compound; space group; system; functional; valence band maximum below the vacuum level [eV]
K₂LiVO₄; Cmc2₁, orthorhombic; (010) surface plane; ML-r2SCAN; 4.69
LiSc2CuSe4; P2/m; (001) surface; ML-r2SCAN; 5.15
K₂Mo₄O₁₃; P3̄, trigonal; (0001) surface plane; ML-r2SCAN; 7.07
K₁₀PbI₄Br₄O₈; P4/mnc, tetragonal; (102) surface plane; ML-r2SCAN+rVV10; 4.48
SrCdB₈O₁₄; Pmn2₁, orthorhombic; (010) surface plane; ML-r2SCAN; 6.53
ZnMnW₂O₆; P2₁/c, monoclinic; (101) surface plane; ML-r2SCAN; 4.55
Ca4MgS5; I4/mmm; (103) surface; ML-r2SCAN; 5.01
ordered GaSe₀.₇₅S₀.₂₅; P6₃/mmc, hexagonal; (101̄2) surface plane; ML-r2SCAN; 5.63
Na₂ZnGeS₄; I4̄2m, tetragonal; (110) surface plane; ML-r2SCAN; 4.35
KMgAsO₄; Pnma, orthorhombic; (100) surface plane; ML-r2SCAN+U; 5.15
gallium niobate (GaNbO₄); Pbcm, orthorhombic; (010) surface plane; ML-r2SCAN+rVV10; 7.72
sodium orthothioborate (Na₃BS₃); P6₃/m, hexagonal; (0001) surface plane; ML-r2SCAN; 5.18
Rb3Sc2AlTe6; I4/mcm; (110) surface; ML-r2SCAN+rVV10; 3.17
CuHfO₃; P1̄, triclinic; (001) surface plane; ML-r2SCAN; 6.24
K₅Ag(CN)₆; C2/m, monoclinic; (111̄) surface plane; ML-r2SCAN+rVV10; 5.96
Na3BiSe3; R3c; (0001) surface; ML-r2SCAN+rVV10; 4.20
Bi2O3; P21212; (011) surface; ML-r2SCAN; 5.24
TiPbO₄; P2/c, monoclinic; (111̄) surface plane; ML-r2SCAN+rVV10; 7.38
Cu₂ThO₄; P4₂/nnm, tetragonal; (210) surface plane; ML-r2SCAN; 4.97
RbKZnSn; P21/m; (100) surface; ML-r2SCAN+rVV10; 1.75
Ga6MoO12; R-3; (0001) surface; ML-r2SCAN; 7.61
magnesium silicon nitride (MgSiN₂); P2₁, monoclinic; (001) surface plane; ML-r2SCAN; 5.25
dipotassium diselenide (KSe); I4/mcm, tetragonal; (110) surface plane; ML-r2SCAN; 3.21
Rb2Se3; Pnma; (011) surface; ML-r2SCAN+rVV10; 3.84
ordered Rb₀.₅Li₀.₅O; P2₁/c, monoclinic; (010) surface plane; ML-r2SCAN; 2.87
hafnium oxide (HfO₂); P3₁21, trigonal; (011̄2) surface plane; ML-r2SCAN; 7.24
V₃Ag₆P₃Rh₂S₁₈O₃; C2/m, monoclinic; (312̄) surface plane; ML-r2SCAN; 5.69
GeAlTe₃; R3̄, rhombohedral; (0001) surface plane; ML-r2SCAN+rVV10; 5.63
Mo₃SO₈; P1̄, triclinic; (001) surface plane; ML-r2SCAN+rVV10; 6.55
K₃NaUP₂O₁₀; P6̄2m, hexagonal; (101̄1) surface plane; ML-r2SCAN; 4.89
LaBi3Se6; P21/m; (10-1) surface; ML-r2SCAN+rVV10; 5.02
Sn4TeS3; Pm; (011) surface; ML-r2SCAN; 4.84